Output of a DFT surrogate for real and hypothetical materials (not calculations)

At the ML-r2SCAN with HSE06 band edges level, an As antisite on the Al site (As_Al) in Al3GaAs4 [#156] (remark: further charges may be stable) shows a transition level above valence band (0/-1) of 1.93 eV. At the ML-HSE06 level, Mo on the Nb site (Mo_Nb) in NbK3Se4 [#62] (remark: further charges may be stable) shows a transition level above valence band (0/-1) of 2.10 eV. At the ML-DD-RSH-CAM level, interstitial H in BaNb2O6 [Pbam] (remark: further charges may be stable) shows a transition level above valence band (0/-1) of 4.89 eV. At the ML-r2SCAN with HSE06 band edges level, interstitial O in Cs2O [Pn-3m] (remark: further charges may be stable) shows a transition level above valence band (0/-1) of 1.39 eV. At the ML-HSE06 level, Ca on the S site (Ca_S) in In2S3 [#55] (remark: further charges may be stable) shows a transition level above valence band (0/-1) of 1.95 eV. At the ML-r2SCAN with HSE06 band edges level, Na on the Ba site (Na_Ba) in Ba2MgB2O6 [#166] (remark: further charges may be stable) shows a transition level above valence band (0/-1) of 0.97 eV. At the ML-r2SCAN with HSE06 band edges level, C on the P site (C_P) in Li3P7 [#19] (remark: further charges may be stable) shows a transition level above valence band (0/-1) of 0.60 eV. According to ML-r2SCAN with HSE06 band edges, Li on Ca's site in Ca3ZrSi2O9 [P21/c] (remark: further charges may be stable) has a transition level above valence band (0/-1) of 1.46 eV. According to ML-HSE06, an Y antisite on the F site (Y_F) in MgYSiO4F [#15] (remark: further charges may be stable) has a transition level above valence band (0/-1) of 5.58 eV. At the ML-DD-RSH-CAM level, Cr on the Sc site (Cr_Sc) in ScF3 [#176] (remark: further charges may be stable) shows a transition level above valence band (0/-1) of 8.55 eV. According to ML-r2SCAN+rVV10 with HSE06 band edges, V on Sn's site in K2Au2SnS4 [P-1] (remark: further charges may be stable) has a transition level above valence band (0/-1) of 1.84 eV. According to ML-r2SCAN+rVV10 with HSE06 band edges, N on the Te site (N_Te) in Cd4MgTe5 [#119] (remark: further charges may be stable) has a transition level above valence band (0/-1) of 0.07 eV. At the ML-HSE06 level, Mo on As's site in Tl2SnAs2S6 [P-3] (remark: further charges may be stable) shows a transition level above valence band (0/-1) of 1.50 eV. According to ML-r2SCAN with HSE06 band edges, C on the B site (C_B) in tetragonal LiBO2 (remark: further charges may be stable) has a transition level above valence band (0/-1) of 6.17 eV. According to ML-r2SCAN with HSE06 band edges, an As antisite on the Ge site (As_Ge) in GeSi2As3 [#12] (remark: further charges may be stable) has a transition level above valence band (0/-1) of 1.05 eV. According to ML-r2SCAN with HSE06 band edges, P on the Sr site (P_Sr) in PtSrS3 [#62] (remark: further charges may be stable) has a transition level above valence band (0/-1) of 1.24 eV. According to ML-HSE06, C on the As site (C_As) in MgSiAsP [#9] (remark: further charges may be stable) has a transition level above valence band (0/-1) of 0.14 eV. According to ML-HSE06, a Se antisite on the Ga site (Se_Ga) in GaSeCl [#58] (remark: further charges may be stable) has a transition level above valence band (0/-1) of 1.91 eV. At the ML-DD-RSH-CAM level, a vacant Cl site (Va_Cl) in laurionite-type BaOHCl (remark: further charges may be stable) shows a transition level above valence band (0/-1) of 7.30 eV. At the ML-r2SCAN+rVV10 with HSE06 band edges level, a Te antisite on the Y site (Te_Y) in Y3LaTe6 [#11] (remark: further charges may be stable) shows a transition level above valence band (0/-1) of 0.47 eV. According to ML-r2SCAN with HSE06 band edges, Li on the Cd site (Li_Cd) in Sn2Cd2AsP3 [#5] (remark: further charges may be stable) has a transition level above valence band (0/-1) of 0.00 eV. At the ML-HSE06 level, N on the S site (N_S) in Bi2SO5 [#7] (remark: further charges may be stable) shows a transition level above valence band (0/-1) of 1.11 eV. According to ML-r2SCAN with HSE06 band edges, a Be antisite on the Mg site (Be_Mg) in Be8MgP6 [#13] (remark: further charges may be stable) has a transition level above valence band (0/-1) of 1.45 eV. At the ML-r2SCAN+rVV10 with HSE06 band edges level, Li on Np's site in LiScNpS4 [Imma] (remark: further charges may be stable) shows a transition level above valence band (0/-1) of 0.76 eV.